Estimated by a model fitted to DFT

* hexagonal lanthana (P-3m1), silicon on the lanthanum site next to a chromium interstitial defect: ML-HSE06 hybrid DFT pair binding energy for Si(La)^+1 + Cr(i)^+6 ⇌ (Si(La)–Cr(i))^+7 (positive means attraction) 0.71 eV
* monoclinic zirconium dioxide (P2_1/c), chlorine on the oxygen site next to lutetium on the zirconium site: ML-HSE06 hybrid DFT pair binding energy for E_F at midgap (positive means attraction) 0.48 eV
* wurtzite aluminum nitride (P6_3mc), sulfur on the nitrogen site next to a nickel interstitial defect: estimated HSE06 hybrid DFT pair binding energy for S(N)^+1 + Ni(i)^0 ⇌ (S(N)–Ni(i))^+1 (positive means attraction) 0.22 eV
* zinc-blende GaAs (F-43m), C on As's site next to Li on Ga's site: surrogate HSE06 hybrid DFT pair binding energy for E_F at the VBM (positive means attraction) 0.26 eV
* Si2N2O (Cmc21), vacancy of N next to interstitial Cl: ML-predicted HSE06 hybrid DFT pair binding energy for E_F at the CBM (positive means attraction) 0.27 eV
* α-Al2O3 (R-3c), vacancy of Al next to interstitial Cu: ML-HSE06 hybrid DFT pair binding energy for neutral pair from neutral constituents (positive means attraction) 11.5 eV
* baddeleyite-type hafnia, barium on the hafnium site next to a cobalt interstitial defect: surrogate HSE06 hybrid DFT pair binding energy for Ba(Hf)^-2 + Co(i)^-1 ⇌ (Ba(Hf)–Co(i))^-3 (positive means attraction) 0.15 eV
* ordered Hf0.5Zr0.5O2 (Pc), tungsten on the zirconium site next to a hafnium monovacancy, an ordered alloy: surrogate HSE06 hybrid DFT pair binding energy for neutral pair from neutral constituents (positive means attraction) 4.29 eV
* ZB indium phosphide, antimony on the indium site next to a hydrogen interstitial defect: surrogate HSE06 hybrid DFT pair binding energy for E_F at midgap (positive means attraction) 0.01 eV
* C (carbon) (Fd-3m), substitutional tin atom next to an iron interstitial defect: ML-HSE06 hybrid DFT pair binding energy for E_F at midgap (positive means attraction) 0.28 eV
* rutile germania, carbon on the oxygen site next to cadmium on the germanium site: ML-HSE06 hybrid DFT pair binding energy for C(O)^+4 + Cd(Ge)^-2 ⇌ (C(O)–Cd(Ge))^+2 (positive means attraction) 4.51 eV
* alpha-quartz silica (P3_221), silicon monovacancy next to a potassium interstitial defect: estimated HSE06 hybrid DFT pair binding energy for V(Si)^-4 + K(i)^+1 ⇌ (V(Si)–K(i))^-3 (positive means attraction) 5.21 eV
* wurtzite ZnO (P63mc), In on Zn's site next to Ta on Zn's site: estimated HSE06 hybrid DFT pair binding energy for In(Zn)^+1 + Ta(Zn)^+2 ⇌ (In(Zn)–Ta(Zn))^+3 (positive means attraction) -0.86 eV
* diamond cubic Si (Fd-3m), Pt on Si's site next to interstitial Fe: ML-estimated HSE06 hybrid DFT pair binding energy for E_F at the VBM (positive means attraction) 0.28 eV
* 4H-silicon carbide, titanium on the silicon site next to titanium on the silicon site: surrogate HSE06 hybrid DFT pair binding energy for E_F at the CBM (positive means attraction) 0.15 eV
* rhombohedral LAO, germanium on the lanthanum site next to a lanthanum-on-oxygen antisite: estimated HSE06 hybrid DFT pair binding energy for neutral pair from neutral constituents (positive means attraction) 3.16 eV
* cubic Sc2O3 (Ia-3), S on O's site next to interstitial C: estimated HSE06 hybrid DFT pair binding energy for neutral pair from neutral constituents (positive means attraction) 0.61 eV
* beta-silicon nitride (P6_3/m), arsenic on the silicon site next to carbon on the nitrogen site: ML-predicted HSE06 hybrid DFT pair binding energy for neutral pair from neutral constituents (positive means attraction) 3.68 eV
* wurtzite gallium nitride, lanthanum on the gallium site next to a gallium monovacancy: ML-HSE06 hybrid DFT pair binding energy for La(Ga)^0 + V(Ga)^-2 ⇌ (La(Ga)–V(Ga))^-2 (positive means attraction) 0.97 eV
* β-Ga2O3 (C2/m), Si on Ga's site next to interstitial Li: estimated HSE06 hybrid DFT pair binding energy for Si(Ga)^+1 + Li(i)^+1 ⇌ (Si(Ga)–Li(i))^+2 (positive means attraction) -0.36 eV
* diamond-cubic Ge (Fd-3m), Al on Ge's site next to interstitial Cl: ML-predicted HSE06 hybrid DFT pair binding energy for neutral pair from neutral constituents (positive means attraction) 1.53 eV
* zinc-blende Si0.5Ge0.5, sulfur on the silicon site next to vanadium on the germanium site, an ordered alloy: ML-HSE06 hybrid DFT pair binding energy for S(Si)^+2 + vanadium(Ge)^-1 ⇌ (S(Si)–vanadium(Ge))^+1 (positive means attraction) 1.41 eV
* cubic BAs (F-43m), interstitial Cr next to interstitial Fe: surrogate HSE06 hybrid DFT pair binding energy for Cr(i)^+1 + Fe(i)^+1 ⇌ (Cr(i)–Fe(i))^+2 (positive means attraction) 0.15 eV
* ZrSiO4 (I41/amd), Al on Si's site next to interstitial Cl: ML-predicted HSE06 hybrid DFT pair binding energy for Al(Si)^-1 + Cl(i)^-1 ⇌ (Al(Si)–Cl(i))^-2 (positive means attraction) 0.03 eV
* 2H-tungsten diselenide, titanium on the tungsten site next to a copper interstitial defect: ML-predicted HSE06 hybrid DFT pair binding energy for E_F at the VBM (positive means attraction) 0.42 eV
* alpha-tin monoxide, fluorine on the oxygen site next to a copper interstitial defect: ML-estimated HSE06 hybrid DFT pair binding energy for neutral pair from neutral constituents (positive means attraction) -0.19 eV